Properties predicted by machine learning for real and hypothetical materials (not first-principles results):

formula  space group  case  functional  remark  result
cubic rubidium auride (110) grown on cubic xenon(100)  -  -  ML-r2SCAN+rVV10  this method failed a lab check  work of interfacial separation 0.15 J/m^2
NiAlBa7Ge2N9  Cc, monoclinic  -  ML-DFT-r2SCAN  -  high-frequency dielectric constant 6.33
cubic barium stannate (110)/trigonal selenium(10-10) heterojunction  -  -  ML-r2SCAN+rVV10 with HSE06 band edges  -  Ev(BaSnO3) - Ev(Se) -2.04 eV
GaGeO2N  C2/m  -  ML-DFT-HSE06  -  predicted band gap 3.55 eV
O4PdZn2  R-3  Dy substituting for Pd  an ML model of the study of a defect (r2SCAN, against HSE06's band edges)  further charges may be stable  defect formation energy (DFE) with EF at the center of the band gap, under defect-favoring growth conditions 2.33 eV
Sn2CaF6  P-1, triclinic  -  ML-r2SCAN and r2SCAN+rVV10  -  static dielectric constant ε0 12.4
cubic magnesium silicide (111)/cubic barium stannate (110) heterojunction, lattice match 2  -  -  ML-r2SCAN+rVV10 with HSE06 band edges  -  Ev(Mg2Si) - Ev(BaSnO3) 2.99 eV
1L bismuth selenide on a Td-MoTe2 electrode  -  -  ML-r2SCAN+rVV10 with HSE06 band edges  this method failed a lab check  n-type Schottky barrier height -0.47 eV
AlY21Gd2O36  C2, monoclinic  (130) surface, from the bulk band edges  ML-DFT-r2SCAN  -  VBM depth below vacuum 5.51 eV
amorphous B0.6Si0.4O0.38N0.88 on GaSb  -  -  ML-r2SCAN with hybrid band edges  a learned potential made the glass; this method failed a lab check  conduction band offset (CBO, B0.6Si0.4O0.38N0.88 relative to GaSb) 3.16 eV
amorphous SiO2/HfO2 with an oxide layer of 75% Be and 25% Y  -  -  ML-DFT-r2SCAN  a learned potential made the glass; this method failed a lab check; the HfO2 is largely crystalline  threshold voltage shift -0.070 V
SnMgYLuO6  R3, rhombohedral  -  ML-DFT-r2SCAN  -  formation energy -3.06 eV atom⁻¹
lanthanum monosulfide/β-Ga2O3(001) interface  -  -  ML-DFT-r2SCAN  -  interfacial energy -1.84 J/m^2
PbSbO5P  P-1, triclinic  -  ML-DFT-r2SCAN  -  effective mass of a hole (m*h) 1.85 m_0
VMnF5  C2/c, monoclinic  -  ML-r2SCAN+U  without LO-TO splitting  ω_max(Γ) 603 1/cm
silicon nitride (10−10) (β-silicon nitride type)–tin(100) interface  -  -  ML-r2SCAN+rVV10 with HSE06 band edges  -  n-type Schottky barrier height 3.48 eV